Machine-learning estimates, not calculations

We ran ML-HSE06 on zirconium on the copper site paired with the sodium interstitial in cubic Cu2O (Pn-3m) and found that its binding energy E_b (Zr_Cu¹⁻ + Na_i¹⁺ -> (Zr_Cu–Na_i)⁰, energy released on pairing) is 0.75 eV.

We ran ML-estimated HSE06 on Ni on Ce's site next to interstitial vanadium (V, which isn't a vacancy) in ceria (CeO2) (Fm-3m) and found that its binding energy E_b (Ni_Ce⁰ + vanadium_i⁴⁺ -> (Ni_Ce–vanadium_i)⁴⁺, energy released on pairing) is 1.02 eV.

We ran ML-estimated HSE06 on titanium on the aluminum site paired with the cobalt interstitial in θ-Al2O3 (C2/m) and found that its binding energy E_b (Ti_Al⁰ + Co_i¹⁺ -> (Ti_Al–Co_i)¹⁺, energy released on pairing) is 0.3 eV.

We ran ML-estimated HSE06 on titanium on the hafnium site paired with tungsten on the hafnium site in ferroelectric orthorhombic HfO2 and found that its binding energy E_b (Ti_Hf²⁻ + W_Hf⁴⁻ -> (Ti_Hf–W_Hf)⁶⁻, energy released on pairing) is -0.86 eV.

When N on Si's site next to interstitial Co in diamond cubic Si (Fd-3m) is calculated with ML-estimated HSE06, the binding energy E_b (neutral defects, energy released on pairing) is 1.74 eV.

When silicon on the boron site paired with the copper interstitial in zinc-blende BN is calculated with ML-predicted HSE06, the binding energy E_b (neutral defects, energy released on pairing) is 2.81 eV.

When interstitial Cu next to interstitial H in rutile SnO2 (P42/mnm) is calculated with ML-HSE06, the binding energy E_b (p-type limit, E_F = E_v, energy released on pairing) is -0.8 eV.

When carbon on the silicon site paired with phosphorus on the oxygen site in α-quartz SiO2 is calculated with ML-HSE06, the binding energy E_b (C_Si⁰ + P_O⁰ -> (C_Si–P_O)⁰, energy released on pairing) is 2.15 eV.

We ran ML-HSE06 on phosphorus on the indium site paired with the chromium interstitial in CuAu-I ordered In0.5Ga0.5As (P-4m2) (ordered mixed crystal) and found that its binding energy E_b (P_In⁰ + Cr_i¹⁺ -> (P_In–Cr_i)¹⁺, energy released on pairing) is 0.81 eV.

We ran ML-predicted HSE06 on Cr on C's site next to Sb on C's site in 4H-SiC (P63mc) and found that its binding energy E_b (n-type limit, E_F = E_c, energy released on pairing) is 0.58 eV.

We ran ML-predicted HSE06 on a vacancy of La next to interstitial Na in hexagonal La2O3 (P-3m1) and found that its binding energy E_b (E_F = E_v + E_g/2, energy released on pairing) is 1.71 eV.

We ran surrogate HSE06 on calcium on the aluminum site paired with iron on the aluminum site in AlN and found that its binding energy E_b (neutral defects, energy released on pairing) is 0.44 eV.